Note: every value here is a machine-learned estimate of the named method's result; none was calculated or measured. Some random noise has been added.

The surrogate HSE06 functional places the total binding energy (neutral cluster relative to all its separate neutral parts, positive if bound) for the vacancy-centred Sb2Se2V cluster in silicon at 8.1 eV.
For the hafnium-sodium pair (Hf_{Si}–Na_{Ge}) in zinc-blende GeSi (ordered alloy), the surrogate HSE06 binding energy of the complex for neutral pair from neutral constituents (positive = bound) is about 2.81 eV.
Property: binding energy of the complex (neutral pair from neutral constituents, > 0 is attractive); system: the hydrogen–palladium complex (Hᵢ–Pd_Ge) in zinc-blende Si₀.₅Ge₀.₅ (long-range-ordered alloy); surrogate HSE06 value: 1.7 eV.
For the incremental binding energy (separate cluster and interstitial minus the combined complex, all neutral) for a single Au interstitial trapped by a vacancy with one Si on neighbouring lattice sites in diamond-cubic Ge (Fd$\bar{3}$m), the surrogate HSE06 value is 5.40 eV.
The short answer is that the surrogate HSE06 binding energy (positive if they attract) (between neutral defects) for an Ag-on-Si substitution complexed with a Ta-on-Si substitution in zinc-blende SiGe (atomically ordered alloy) is about 1.09 eV.
